Estimates, from a fitted model

# ML-estimated E_g [electron volts]; ML-estimated highest Γ-point phonon frequency [wavenumbers]; ML-estimated characteristic Debye temperature [kelvin]; ML-estimated bulk modulus [GPa]
Na3BeIO2, 4.20, 954, 301, 36
Al0.72In0.28P, 2.39, 446, 430, 80
ZnCd3Se0.4Te1.6I4, 2.47, 212, 131, 21
SrTiRuO6, 1.14, 773, 374, 90
LiSm(PS3)2, 2.66, 599, 261, 38
PtBaS, 1.00, 301, 202, 73
Sm2O2.96Br0.04, 5.11, 556, 370, 140
Cs2SeBr1.46Cl4.54 (space group Fm-3m, #225), 2.59, 293, 139, 13
Mo0.85Se0.15O3, 2.80, 1050, 363, 46
Mg2Sn2Sb0.1AsP2.9, 1.67, 365, 312, 59
PbInO2Cl, 3.16, 584, 211, 55
CsPbTe0.06C0.94O3F, 4.00, 1362, 203, 33
V0.957Nb0.043S2 (space group P63/mmc, #194), 0.60, 415, 325, 53
Sr2PN3, 3.39, 1055, 424, 100
CeCdPO, 1.21, 431, 298, 90
Rb0.4Cs0.6SnI3, 1.39, 108, 115, 13
Na2CdGe2Se5.82S0.18, 2.33, 345, 175, 24
Tm5Te7, 1.02, 157, 190, 43
Si0.85Ge0.15O2, 7.46, 1184, 534, 46
CsAlSe2, 3.70, 411, 137, 16
CsSm2NaSe4 (space group Cmcm, #63), 2.65, 187, 207, 38
Cs0.9Rb0.1Br, 6.91, 88.9, 144, 16
Er(GaS2)3, 2.82, 404, 286, 53
Sr0.15Ca0.85LiSb, 1.29, 348, 300, 39